Machine-learning estimates, not calculations

Ni(001) deposited on spinel-structured ZnAl2O4(001) by ML-estimated r2SCAN+rVV10 (remark: this method failed a lab check: a work of adhesion's change between two substrates) -> W_sep 1.57 J m⁻²
film of Gd3BiO3(100) [C2/m] on AlGaAs2(112) [P-4m2] [zincblende (110)] by ML-estimated r2SCAN+rVV10 -> W_sep 1.33 J m⁻²
film of ZrRu(111) [Pm-3m] on Sb2Se3(100) [Pnma] by ML-estimated r2SCAN+rVV10 (remark: this method failed a lab check: work of separation) -> W_sep 2.82 J m⁻²
film of PmPo(100) [Fm-3m] on CdO(100) [Fm-3m] by ML-estimated r2SCAN+rVV10 (remark: this method failed a lab check: work of separation) -> W_sep 1.53 J m⁻²
film of SiO2(100) [I-42d] on K2SnCl6(110) [Fm-3m] by ML-estimated r2SCAN+rVV10 -> W_sep 1.23 J m⁻²
film of PrPt2(110) [Fd-3m] on HoNiSb(110) [F-43m] by ML-estimated r2SCAN+rVV10 (remark: this method failed a lab check: work of separation) -> W_sep 2.54 J m⁻²
film of ZrS(001) [P4/nmm] on Sb(01-15) [R-3m] by ML-estimated r2SCAN+rVV10 -> W_sep 0.58 J m⁻²
film of TaS2(0001) [P6_3/mmc] on Rb2P3(001) [Fmmm] by ML-estimated r2SCAN+rVV10 (remark: this method failed a lab check: work of separation) -> W_sep 0.56 J m⁻²